{"formula": "interface of InAs with Al0.9375Ga0.0625As0.625Sb0.375, coherently strained to (001)-oriented InP", "xc": "ML-HSE06 + spin-orbit coupling", "remark": "this method failed a lab check", "valence band discontinuity ΔEv (positive if higher in InAs) [eV]": 0.2}
{"formula": "Ag on 6H-SiC(0001)", "xc": "ML-r2SCAN", "specific interfacial energy [J/m^2]": 2.1}